Estimates for ideal, clean interfaces

Task: estimate the estimated r2SCAN+rVV10 result for P6_3/mmc C(0001) with a P6/mmm NdGa2(10-12) overlayer.
Answer: interfacial work of separation 0.62 J m-2

Task: estimate the estimated r2SCAN+rVV10 result for Fd-3m MgIn2S4(100) on Fdd2 Ag2O3(010).
Answer: interfacial work of separation 2.15 J m-2

Task: estimate the estimated r2SCAN+rVV10 result for Fm-3m BaSe(100) with a P4/nmm PbBrF(001) overlayer.
Answer: interfacial work of separation 0.27 J m-2

Task: estimate the estimated r2SCAN+rVV10 result for P-4m2 Ga2AsP(100) [zincblende (110)] with an Ia-3 Pr2O3(110) overlayer.
Answer: interfacial work of separation 1.54 J m-2

Q: What does estimated r2SCAN+rVV10 give for P4/mmm TiAlN2(001) [rock salt (100)] on Pm-3m PrCd(100)?
A: The interfacial work of separation is 1.66 J m-2.

Task: estimate the estimated r2SCAN+rVV10 result for R-3m Ba2PCl(10-14) on I4/mmm Rb2HgO2(001).
Answer: interfacial work of separation 0.39 J m-2

Q: What does estimated r2SCAN+rVV10 give for I41/amd Sn(110) on P-6m2 MoP(10-11)?
A: The interfacial work of separation is 2.65 J m-2.

Task: estimate the estimated r2SCAN+rVV10 result for I4/m XeIF7(001) with a Fm-3m ZrC(100) overlayer (remark: this method failed a lab check: work of separation).
Answer: interfacial work of separation 0.59 J m-2